Surrogate-model predictions

## monoclinic HfO2, Cr_i-N_i pair
ML-estimated HSE06 results
association energy for Cr_i(+3) + N_i(+2) → Cr_i–N_i(+5): -0.96 eV